# Neural-network predictions for materials that may not exist (not simulated directly)

| compound | symmetry | theory | absorptive part of the interband relative permittivity at 1.5 eV |
|---|---|---|---|
| Cu6ZnAl6 | P-3m1 | ML-r²SCAN | 39.9 |
| Ti6MnCu | I4/mmm | ML-r²SCAN | 29.3 |
| CuNiTeAs | Pmna | ML-r2SCAN+rVV10 | 21.7 |
| Sr₈Si₃PS₃ | P2/c | ML-r2SCAN+rVV10 | 2.97 |